KLaGd6Zr2N10 in P-6m2 by ML-HSE => predicted bandgap 1.1 eV
C8H8O4W in Aea2 by ML-HSE => predicted bandgap 4.3 eV
Ba3AlGe6N11 in Pmn21 by ML-HSE => predicted bandgap 3.6 eV
Pd7SbIn2Cu2 in I4/mmm by ML-HSE => predicted bandgap 0.0 eV